Surrogate-model predictions

When the 1NN complex of Sn at a site normally held by Ca with O substituting for F in fluorite CaF2 is calculated with ML-predicted HSE06, the binding energy for all-neutral constituents is 2.25 eV.
We ran ML-estimated HSE06 on a nearest-neighbor pair of a Be_i interstitial and Nb substituting for Ga in wurtzite GaN (P63mc) and found that its binding energy (positive if they attract) (Nb_Ga(0) + Be_i(+2) + 2 e⁻ → Nb_Ga–Be_i(0)) is 0.81 eV.
When the Ge_Si-Be_i complex in 4H-SiC is calculated with ML-estimated HSE06, the binding energy (positive if they attract) (between neutral defects) is 0.03 eV.
When W on the Si sublattice directly beside a single Ga atom replacing Hf in hafnon (HfSiO4) is calculated with ML-predicted HSE06, the E_B (neutral) is 4.24 eV.
We ran estimated HSE06 on Mg on Ga's site next to Y on Ga's site in beta-Ga2O3 (C2/m) and found that its binding energy (positive if they attract) (Mg_Ga(+1) + Y_Ga(0) → Mg_Ga–Y_Ga(+1)) is 0.24 eV.
When one Sr atom in place of a host Ga atom and As occupying one Zn site side by side in crystalline InGaZnO4, with Ga and Zn ordered in rows is calculated with ML-estimated HSE06, the binding energy (positive if they attract) (As_Zn(+3) + Sr_Ga(-1) → As_Zn–Sr_Ga(+2)) is 1.17 eV.
We ran ML-HSE06 on Nb substituting for Al next to Mn on the Al sublattice in wurtzite AlN and found that its binding energy of the -2 complex is 0.23 eV.
When barium at a hafnium site paired with rhenium at a hafnium site in monoclinic HfO2 is calculated with ML-HSE06, the energy lowering upon pairing, Ba_Hf(-2) + Re_Hf(+2) → Ba_Hf–Re_Hf(0) is 1.29 eV.
We ran surrogate HSE06 on the C_O-Na_i pair in HfZrO4 (Pc) (an ordered alloy) and found that its binding energy (positive if they attract) (C_O(-2) + Na_i(-1) → C_O–Na_i(-3)) is 0.16 eV.
We ran ML-estimated HSE06 on a nearest-neighbor pair of Zn at a Si site and Sb substituting for Zr in zircon, ZrSiO4 and found that its binding energy at E_F = mid-gap is 1.05 eV.
When the Ta_Zn-Ni_i pair in zinc-blende ZnSe (F-43m) is calculated with ML-HSE06, the complex binding energy, Ta_Zn(+1) + Ni_i(+2) → Ta_Zn–Ni_i(+3) is -0.71 eV.
We ran estimated HSE06 on substitutional Na on the B sublattice next to a Li interstitial in h-BN (P63/mmc) and found that its E_B (neutral) is 5.93 eV.